{"compound": "amorphous As25La17Sb6Se52", "method": "ML-r²SCAN+rVV10", "remark": "a learned potential made the glass", "formation energy [eV/atom]": -0.66}
{"compound": "rhombohedral CsDyS₂", "space_group": "R3̄m, no. 166", "method": "ML-r²SCAN+U", "remark": "4f levels left out", "predicted band gap [eV]": 2.43}
{"compound": "trigonal ordered Ga₀.₂₅Al₀.₇₅N", "space_group": "P3m1, no. 156", "method": "ML-HSE06", "energy of formation [eV per atom]": -1.27}
{"compound": "hexagonal FeTeF", "space_group": "P6₃/mmc, no. 194", "method": "ML-HSE06", "predicted band gap [eV]": 0.07}
{"compound": "monoclinic SrMgSi₂O₆", "space_group": "C2/c, no. 15", "method": "ML-HSE06", "shear modulus [GPa]": 68}
{"compound": "cubic Y₃Co₅O₁₂(110) surface", "space_group": "Ia3̄d, no. 230", "system": "from the bulk band edges", "method": "ML-r²SCAN", "ionization potential [eV]": 5.92}
{"compound": "tetragonal Sr₂AgAu₃Sn₄", "space_group": "P4̄m2, no. 115", "method": "ML-r²SCAN", "energy of formation [eV per atom]": -0.54}
{"compound": "NaBe4P3", "space_group": "I-4m2", "system": "(001) surface", "method": "ML-r²SCAN", "ionization potential [eV]": 2.21}
{"compound": "W(O) alloy at 450 K", "method": "ML-r²SCAN", "free energy of segregation to grain boundaries [eV]": -3.15}
{"compound": "PbZrₓSn₁₋ₓO₃ (x = 0.75)/Ba₀.₅Sr₀.₅Zr₀.₇₅Sn₀.₂₅O₃ heterojunction, pseudomorphic on Ba₀.₅Pb₀.₅TiO₃(001)", "method": "an ML model of a dielectric-dependent hybrid + SOC", "remark": "this method failed a lab check", "electron barrier from the first layer into the second [eV]": 1.68}
{"compound": "a-Y₀.₈Ti₀.₂O₁.₆–WSe₂ monolayer interface", "method": "ML-r²SCAN with hybrid band edges", "remark": "a learned potential made the glass; this method failed a lab check", "electron barrier [eV]": 2.41}
{"compound": "Ca8Sb4OF2", "space_group": "I4/mmm", "method": "ML-r²SCAN", "electronic permittivity by r2SCAN": 7.27}
{"compound": "amorphous W86Ni14", "method": "ML-r²SCAN", "remark": "a learned potential made the glass", "formation energy [eV/atom]": 0.36}
{"compound": "orthorhombic TaCoSi", "space_group": "Pnma, no. 62", "method": "ML-PBEsol", "predicted band gap [eV]": 0.00}
{"compound": "tetragonal TlOCN", "space_group": "P422, no. 89", "method": "ML-G0W0 with spin-orbit coupling", "predicted band gap [eV]": 4.74}
{"compound": "cubic BSb₃O₆(PO₄)₂", "space_group": "F4̄3m, no. 216", "method": "ML-r²SCAN", "electronic permittivity by r2SCAN": 3.00}
{"compound": "TiB deposited on Si(111), with segregated In", "method": "ML-r²SCAN with HSE06 band edges", "remark": "this method failed a lab check", "electron barrier [eV]": 0.44}
{"compound": "tetragonal GdMg₂Al₁₈Ge₁₈", "space_group": "P4mm, no. 99", "method": "ML-r²SCAN", "predicted band gap [eV]": 0.00}
{"compound": "monoclinic CeAlBO₅", "space_group": "C2/m, no. 12", "system": "one aluminum and one boron atom with their lattice sites swapped, charge: 0", "method": "ML-r²SCAN", "energy to exchange two nearby atoms [eV]": 0.53}
{"compound": "BaAl2W3O13", "space_group": "Ama2", "system": "at 300 K", "method": "ML-r²SCAN", "isotopically pure lattice thermal conductivity [W/(m K)]": 1.60}
{"compound": "face-centered cubic Al", "system": "Mn as a dilute alloying solute", "method": "ML-r²SCAN", "heat of solution from its element [eV]": -0.61}
{"compound": "orthorhombic MoC₂NO₄F₁₃", "space_group": "Pna2₁, no. 33", "method": "ML-HSE06", "predicted band gap [eV]": 5.25}
{"compound": "NbZr9Al2", "space_group": "P312", "method": "ML-r²SCAN", "shear modulus [GPa]": 43.0}
{"compound": "monoclinic NaCaBO₃(001) surface", "space_group": "P2₁/c, no. 14", "method": "ML-r²SCAN", "ionization potential [eV]": 4.50}